Estimates, from a fitted model

For each compound: ML-estimated energy gap [eV]; ML-estimated bulk modulus K [gigapascals]; ML-estimated thermal conductivity [W/(m K)]; ML-estimated polycrystalline shear modulus [GPa]; ML-estimated static dielectric constant ε_s
Zn0.2Mg0.8SiP2 (I-42d) | 2.21 83 10.8 37.8 10.4
MgSi0.97Ge0.03As2 | 1.87 66 10.2 29.0 11.0
Cd0.94Zn0.06Te | 1.54 41.6 3.08 14.6 10.2
Mo0.85W0.15Te2 | 0.80 37.5 12.4 27.7 17.6
MnSi0.95Ge0.05P2 | 1.48 83 10.1 39.6 14.5
Ga1.74Co0.26O3 | 3.65 205 5.9 80 12.1
RbTaPS6 | 2.24 17.2 1.12 10.2 10.8
Li2Al2SiSe6 | 3.62 32.4 1.81 18.0 7.9
ScAs2H8O10 (P21/c) | 5.42 34.1 2.04 17.3 6.4
SrHf(PS4)2 | 2.61 29.3 1.07 16.1 11.0
Ge3P4 | 1.15 52 8.7 36.6 15.2
Cd2.6Zn0.4As2 | 0.28 57 1.52 21.3 22.6
MgTaNO2 | 2.95 192 5.0 110 26.0
Ga2SnSeS6 (Fdd2) | 2.34 23.9 1.38 14.2 9.8
BaHo2Al2O7 | 5.77 164 2.94 96 15.8
P0.9Hf0.1S3 | 2.51 10.7 2.10 7.8 6.4
Yb1.35Mn0.65O3 | 2.44 154 3.96 63 14.6
Mn2SnSe4 | 1.25 43.9 1.67 23.7 17.9
Sn0.95Si0.05S2 | 2.21 29.3 3.13 20.1 13.4
NaY(SiO3)2 | 7.18 89 3.75 51 7.9
RbLa3GeS7 | 2.98 48.2 0.89 25.2 14.4
Al0.41Ga0.59N | 4.30 204 35.1 121 9.4
KYbGeTe4 | 0.79 21.4 0.68 9.0 13.1
Rb19Zr4Hg7H19Se19N4 | 1.99 19.5 0.52 10.6 11.0
strontium arsenide | 1.17 39.4 1.51 20.4 16.1
CuHg2InS4 | 0.82 61 1.47 20.2 16.5
Cs3Bi0.5Sb1.5Br9 | 2.42 13.4 0.266 7.3 13.3
In2Te2.94Se0.06 | 1.03 24.4 0.80 11.9 15.4
CuSb0.25Bi0.75S2 | 1.02 51 0.56 24.4 28.7
K2FeSO4F3 | 2.56 37.5 2.13 20.2 7.4
Si0.75C0.25 | 1.13 138 53 99 11.8
Cd0.97Ni0.03S | 2.47 61 7.8 17.3 9.1